Machine-learning estimates, not calculations

{"compound": "P63/mmc Ru(10-11) on P4/mbm Hf3Ge2(110)", "method": "estimated r2SCAN+rVV10", "work of separation [J/m²]": 5.59}
{"compound": "Pm-3m YPt3(110) on R-3m PdCoO2(01-15)", "method": "estimated r2SCAN+rVV10", "work of separation [J/m²]": 2.61}
{"compound": "P63/mcm Zr5Al3C(10-10) on I4/mmm Y2BiO2(001)", "method": "estimated r2SCAN+rVV10", "work of separation [J/m²]": 2.23}
{"compound": "Fm-3m Pb(100) on P42/mnm V8N(100)", "method": "estimated r2SCAN+rVV10", "work of separation [J/m²]": 2.52}
{"compound": "Ac(111) (Fm-3m) on a CaF₂(111) (Fm-3m) substrate", "method": "estimated r2SCAN+rVV10", "remark": "this method failed a lab check: work of separation", "work of separation [J/m²]": 0.78}
{"compound": "Ti₄O₅(100) (I4/m) on an AuBr(001) (P4₂/ncm) substrate", "method": "estimated r2SCAN+rVV10", "remark": "this method failed a lab check: work of separation", "work of separation [J/m²]": 1.58}
{"compound": "TaIr₃(111) (Pm-3m) on a Pd₅B₂(100) (C2/c) substrate", "method": "estimated r2SCAN+rVV10", "work of separation [J/m²]": 4.35}
{"compound": "Ta₂Ni(101) (I4/mcm) on an Au(111) (Fm-3m) substrate", "method": "estimated r2SCAN+rVV10", "work of separation [J/m²]": 3.97}
{"compound": "InAs(111)A (F-43m) on an AlF₃(0001) (R-3c) substrate", "method": "estimated r2SCAN+rVV10", "work of separation [J/m²]": 0.58}
{"compound": "TiSi₂(111) (Fddd) on a CoGe(100) (C2/m) substrate", "method": "estimated r2SCAN+rVV10", "work of separation [J/m²]": 2.76}
{"compound": "SrNbO₃(100) (Pnma) on a Ru₅Si₃(110) (Pbam) substrate", "method": "estimated r2SCAN+rVV10", "work of separation [J/m²]": 3.09}
{"compound": "ZrTe₂(0001) (P-3m1) on a Li₂PdO₂(001) (Immm) substrate", "method": "estimated r2SCAN+rVV10", "remark": "this method failed a lab check: work of separation", "work of separation [J/m²]": 0.34}
{"compound": "Fm-3m PbTe(110) on Fd-3m Si(100)", "method": "estimated r2SCAN+rVV10", "work of separation [J/m²]": 1.24}
{"compound": "Pt(111) coating on MoSi₂(101) (molybdenum disilicide type)", "method": "estimated r2SCAN+rVV10", "remark": "this method has passed no lab check, and failed one on pairs that react", "work of separation [J/m²]": 4.53}
{"compound": "MgS(100) (Fm-3m) on a CaZrO₃(010) (Pnma) substrate", "method": "estimated r2SCAN+rVV10", "work of separation [J/m²]": 0.81}
{"compound": "CoGa(110) (Pm-3m) on an Al(100) (Fm-3m) substrate", "method": "estimated r2SCAN+rVV10", "work of separation [J/m²]": 2.87}
{"compound": "Fm-3m LaTe(100) on C2/m Ni3Sn4(001)", "method": "estimated r2SCAN+rVV10", "work of separation [J/m²]": 1.39}
{"compound": "NiS(11-20) (R3m) on a Re(10-10) (P6₃/mmc) substrate", "method": "estimated r2SCAN+rVV10", "work of separation [J/m²]": 3.34}
{"compound": "P63/mmc BaAgSb(0001) on P63mc BeO(11-20)", "method": "estimated r2SCAN+rVV10", "work of separation [J/m²]": 0.41}
{"compound": "Er(0001) (P6₃/mmc) on a BaAgSb(10-10) (P6₃/mmc) substrate", "method": "estimated r2SCAN+rVV10", "remark": "this method failed a lab check: work of separation", "work of separation [J/m²]": 1.23}
{"compound": "Ti₄O₅(100) (I4/m) on a PdTe(10-11) (P6₃/mmc) substrate", "method": "estimated r2SCAN+rVV10", "work of separation [J/m²]": 2.18}
{"compound": "TmIn₃(100) (Pm-3m) on a MgH₂(100) (P4₂/mnm) substrate", "method": "estimated r2SCAN+rVV10", "remark": "this method failed a lab check: work of separation", "work of separation [J/m²]": 1.05}
{"compound": "C(0001) (P6₃/mmc) on a CdS(111)A (F-43m) substrate", "method": "estimated r2SCAN+rVV10", "remark": "this method failed a lab check: work of separation", "work of separation [J/m²]": 0.35}
{"compound": "Cu(111) coating on NbSi₂(11−21) (C40 type)", "method": "estimated r2SCAN+rVV10", "remark": "this method has passed no lab check, and failed one on pairs that react", "work of separation [J/m²]": 3.39}
{"compound": "Pb(111) coating on TaN-terminated Ta₂N(−12−11) (ε-Fe2N type)", "method": "estimated r2SCAN+rVV10", "remark": "this method has passed no lab check, and failed one on pairs that react", "work of separation [J/m²]": 1.91}
{"compound": "Ti₂InN(0001) (P6₃/mmc) on a MnPt(110) (P4/mmm) substrate", "method": "estimated r2SCAN+rVV10", "work of separation [J/m²]": 4.57}
{"compound": "I4/mcm Hf2Ge(112) on Pm-3m YAg(110)", "method": "estimated r2SCAN+rVV10", "work of separation [J/m²]": 2.79}
{"compound": "NaScO₂(0001) (R-3m) on a K₂Se(110) (Fm-3m) substrate", "method": "estimated r2SCAN+rVV10", "work of separation [J/m²]": 0.79}
{"compound": "ScPd₃(100) (Pm-3m) on an YPt₃(100) (Pm-3m) substrate", "method": "estimated r2SCAN+rVV10", "work of separation [J/m²]": 5.24}
{"compound": "Cd(0001) (P6₃/mmc) on a B₆O(10-11) (R-3m) substrate", "method": "estimated r2SCAN+rVV10", "remark": "this method failed a lab check: work of separation", "work of separation [J/m²]": 1.82}
{"compound": "Ru(10-10) (P6₃/mmc) on a NbRu(101) (P4/mmm) substrate", "method": "estimated r2SCAN+rVV10", "work of separation [J/m²]": 5.57}
{"compound": "P6222 NbGe2(10-11) on Fm-3m LiCl(100)", "method": "estimated r2SCAN+rVV10", "remark": "this method failed a lab check: work of separation", "work of separation [J/m²]": 0.39}